{"formula": "Sr₂Pd₄AgGe₃", "sg": "R3̄", "xc": "ML-r2SCAN+rVV10", "energy width ΔE of the hyperbolic window [eV]": 0.000}
{"formula": "ScPtZn11", "sg": "C2/m", "xc": "ML-r²SCAN", "energy width ΔE of the hyperbolic window [eV]": 0.000}
{"formula": "GdPuMn₂As₂O₂", "sg": "P4mm", "xc": "ML-r²SCAN", "energy width ΔE of the hyperbolic window [eV]": 0.000}
{"formula": "NiAgS₂", "sg": "R3̄m", "xc": "ML-r²SCAN", "energy width ΔE of the hyperbolic window [eV]": 0.122}
{"formula": "Sc3Pt4La4", "sg": "Immm", "xc": "ML-r²SCAN", "energy width ΔE of the hyperbolic window [eV]": 0.000}
{"formula": "WRh₆Si", "sg": "P4/mmm", "xc": "ML-r²SCAN", "energy width ΔE of the hyperbolic window [eV]": 0.000}
{"formula": "La₂Pd₆SnGa", "sg": "R3̄m", "xc": "ML-r²SCAN", "energy width ΔE of the hyperbolic window [eV]": 0.000}
{"formula": "Fe₃Pd₄In", "sg": "I4/mmm", "xc": "ML-r²SCAN", "energy width ΔE of the hyperbolic window [eV]": 0.000}
{"formula": "Ti4Rh2In5", "sg": "P2/m", "xc": "ML-r²SCAN", "energy width ΔE of the hyperbolic window [eV]": 0.000}
{"formula": "Sn₂RhSe₂S₄", "sg": "Pmn2₁", "xc": "ML-r2SCAN+rVV10", "energy width ΔE of the hyperbolic window [eV]": 0.210}
{"formula": "PdAu₃", "sg": "Cmmm", "xc": "ML-r²SCAN", "energy width ΔE of the hyperbolic window [eV]": 0.000}
{"formula": "AlMg₄In₆", "sg": "I4̄2m", "xc": "ML-r²SCAN", "energy width ΔE of the hyperbolic window [eV]": 0.000}
{"formula": "Y3CuZn2", "sg": "Cmmm", "xc": "ML-r²SCAN", "energy width ΔE of the hyperbolic window [eV]": 0.000}
{"formula": "Ni18BMo4Pd2Rh", "sg": "P-6m2", "xc": "ML-r²SCAN", "energy width ΔE of the hyperbolic window [eV]": 0.000}
{"formula": "NiPd₆Zn₂", "sg": "Fmmm", "xc": "ML-r²SCAN", "energy width ΔE of the hyperbolic window [eV]": 0.000}
{"formula": "NdTi₃Ge₂Sb₃", "sg": "P4/nmm", "xc": "ML-r2SCAN+rVV10", "energy width ΔE of the hyperbolic window [eV]": 0.000}